crystal, symmetry, system, functional, remark, result
amorphous Si61Zr25Mg8In6 oxynitride with 28% N, -, -, ML-r2SCAN with HSE06's shift, a learned potential made the glass; this method failed a lab check, predicted Tauc gap 4.07 eV
monolayer GaTe supported on NiAl(110), -, -, ML-r2SCAN+rVV10, -, unrelaxed work of separation 0.54 J/m²
monoclinic AsBa2NZn, "P2_1/m, monoclinic", temperature: 300, ML-DFT-r2SCAN, -, mean lattice thermal conductivity with one isotope of each element at 300 K by the Boltzmann equation in r2SCAN 2.28 W/(m K)
V2Ga5 on a diamond(111) substrate, -, -, ML-DFT-r2SCAN, -, interface energy 3.29 J/m²
monoclinic BaGeSb2Sr, "P2_1/c, monoclinic", -, ML-r2SCAN and r2SCAN+rVV10, -, electronic permittivity 11.4
orthorhombic GeSb6Sn2V9, "Cmcm, orthorhombic", "neutral vanadium vacancy defect, vanadium-rich environment", ML-DFT-r2SCAN, -, formation energy 0.93 eV
orthorhombic ordered Sr7Mg4Mo3.5W0.5O23, "Cmc2_1, orthorhombic", -, ML-DFT-r2SCAN, -, shear modulus 74 GPa
a-SiO2/a-HfO2 (oxide layer: 75% Ba + 25% Gd), -, -, ML-DFT-r2SCAN, a learned potential made the glass; this method failed a lab check; the HfO2 is largely crystalline, threshold shift -1.159 V
"V3Sb on a Si(110) substrate, with Ir segregated at the interface", -, -, ML-r2SCAN with HSE06 band edges, this method failed a lab check, electron barrier 0.56 eV
hexagonal NaPt3W, "P6/mmm, hexagonal", (10-11) facet, ML-DFT-r2SCAN, -, work function 4.28 eV
V-ended V3Si(001) covered by Pd(001), -, -, ML-r2SCAN+rVV10, this method failed a lab check, work of separation 4.98 J/m²
glassy SiAlSrOx (Si:Al:Sr = 80:16:4), -, -, an ML model of a learned potential, -, density 2.34 g/cm³
HgSe, P63mc, interstitial H, ML-DFT-HSE06, further charges may be stable, transition level above valence band (+1/0) 0.13 eV
glassy Nb–Te (15 at.% Nb and 85 at.% Te), -, -, ML-DFT-r2SCAN, a learned potential made the glass, formation energy -0.05 eV/atom
monoclinic S6TaV, "Pm, monoclinic", -, ML-DFT-r2SCAN, -, bulk modulus 34.9 GPa
bilayer CrTe2, -, -, ML-r2SCAN+rVV10, this method failed a lab check, work of separation 0.509 J/m²
tetragonal Ag3Sr2Zn5, "P4mm, tetragonal", -, ML-DFT-r2SCAN, -, predicted band gap 0.00 eV
trigonal B3C3K2, "P321, trigonal", "neutral boron vacancy defect, boron-rich environment", ML-DFT-r2SCAN, -, formation energy 3.58 eV
monoclinic Cu3HfMn4, "Cm, monoclinic", (112) facet, ML-DFT-r2SCAN, -, surface energy 1.76 J/m2
cubic CeMnSb, "F-43m, cubic", -, ML-DFT-PBEsol, -, phonon-limited resistivity at 300 K 75 μΩ cm
ZnSiSbAs, Cc, -, "ML-HSE06 with spin-orbit coupling where it matters, averaged at 300 K, over all directions", -, mean hole mass in HSE06 0.253 mₑ
C6ON, P-31c, (11-23) surface, ML-DFT-r2SCAN, -, work function 5.35 eV
Cu, Fm-3m, dilute Zn solute, ML-DFT-r2SCAN, -, heat of solution from its element -0.26 eV
Cs4TaV2PN8, I-42d, -, ML-r2SCAN+rVV10, -, predicted band gap 1.30 eV
rutile-structured SiO2(100) covered by Os(0001), -, -, ML-r2SCAN+rVV10 with HSE06 band edges, -, electron barrier 3.04 eV
MnCr2Se8, Pnnm, -, ML-r2SCAN+U, -, predicted band gap 0.00 eV
"I41/amd HfSiO4(110) on R-3c LaAlO3(01-12), fit 3", -, -, ML-r2SCAN+rVV10 with HSE06 band edges, -, valence offset (film less substrate) -2.08 eV
P4/mmm FeNi(100) on Pm-3m ScPd3(100), -, -, ML-r2SCAN+rVV10, this method failed a lab check, work of separation 4.06 J/m²
hexagonal B6Ca2W, "P6/mmm, hexagonal", -, ML-DFT-r2SCAN, -, formation energy -0.33 eV/atom
monoclinic Gd4Pt3Zn, "Pm, monoclinic", -, ML-DFT-r2SCAN, -, formation energy -1.07 eV/atom
Cmce BaSiN2(010) on P6322 BaAl2O4(0001), -, -, ML-r2SCAN+rVV10, this method failed a lab check, work of separation 1.53 J/m²
Ho0.9Ca0.1O1.45/GaN stack, -, -, ML-r2SCAN with hybrid band edges, a learned potential made the glass; this method failed a lab check; 4f levels left out, electron barrier 1.29 eV